amorphous silicon tin oxide (Sn/(Si+Sn) = 0.46) by ML-r2SCAN+rVV10 (remark: a learned potential made the glass) -> E_form -2.34 eV/atom
RuMg2Ge2 [C2/m], single Ru ↔ Mg site swap, charge: 0 by ML-DFT (r2SCAN) -> antisite pair formation energy (nearby sites) 1.99 eV
film of iron(110) on Al-terminated Nb2AlC(0001) by ML-r2SCAN+rVV10 (remark: this method failed a lab check) -> separation work 4.08 J/m2
amorphous Pd50Fe42Ti8 oxide by ML-r2SCAN+rVV10 (remark: a learned potential made the glass) -> density ρ 5.72 g/cm3
Hg2Be3Mg3S8 [R3m], 300 K by ML-DFT (r2SCAN) -> isotopically pure lattice thermal conductivity 3.8 W m-1 K-1
Sn2ZnAs [I-42d], (101) facet by ML-r2SCAN+rVV10 -> work function Φ 4.47 eV
Ti5Sc2O13 [Cmcm] by ML-DFT (r2SCAN) -> high-frequency dielectric constant 5.31
a-Ta0.6Ge0.4O1.67N0.42/SiGe gate stack by ML-r2SCAN with hybrid band edges (remark: a learned potential made the glass; this method failed a lab check) -> electron injection barrier 0.90 eV
NaSc3Ti2N6 [Cm] by ML-DFT (r2SCAN) -> estimated Eg 0.72 eV
ZrNi2O4 [P2/c] by ML-r2SCAN+U -> CBM effective mass 3.6 m_0
film of P63/mmc V2GaC(0001) on P63/mmc hafnium(10-10) by ML-r2SCAN+rVV10 (remark: this method failed a lab check) -> ideal work of separation (W_sep) 4.43 J/m2
RbIrP2O8 [R-3] by ML-DFT (r2SCAN) -> estimated Eg 0.30 eV
P63/mmc molybdenum diselenide (0001)/I-42d copper indium sulfide (101) stack by ML-r2SCAN+rVV10 with HSE06 band edges -> VBO (MoSe2 − CuInS2) 0.33 eV
amorphous Sn51S26Nb23 oxide by ML-r2SCAN with HSE06's shift (remark: a learned potential made the glass; this method failed a lab check) -> estimated optical band gap Eg from the Tauc plot 3.91 eV
ZrCaCl6 [P-31c], neutral v_Cl defect, Cl-rich by ML-r2SCAN+rVV10 -> formation enthalpy 4.16 eV
Ba2SbO2SI [P21/m], K_Ba defect, at the allowed chemical potentials that minimize its formation energy by ML-r2SCAN with HSE06 band edges (remark: further charges may be stable) -> formation energy (EF = Eg/2) 0.05 eV
CaMnSe2 [P-4m2], at 300 K by ML-DFT (r2SCAN) -> isotopically pure lattice thermal conductivity 4.5 W m-1 K-1
VThBN4 [Pnma] by ML-r2SCAN, quasi-harmonic to first order -> r²SCAN orientation-averaged coefficient of linear thermal expansion at 300 K 5.7 ppm/K
Na2Ge3As3 [C2/m] by ML-DFT (r2SCAN) -> formation energy -0.29 eV/atom
Y2Ta3Hg2C4 [P-3m1] by ML-DFT (r2SCAN) -> incompressibility 148 GPa
YAuZnSi2 [Immm] by ML-DFT (r2SCAN) -> estimated Eg 0.00 eV
CaAu5 on O-terminated diamond(110) by ML-r2SCAN with HSE06 band edges (remark: this method failed a lab check) -> Schottky barrier Φn 3.09 eV
amorphous Si-Mg-O-N (cation ratio Si:Mg = 73:27, N/(N+O) = 0.31) by ML-r2SCAN+rVV10 (remark: a learned potential made the glass) -> E_form -2.34 eV/atom
Zn2PdBa2As2O2 [I4/mmm] by ML-DFT (r2SCAN) (remark: without LO-TO splitting) -> top zone-centre optical mode 385 cm^-1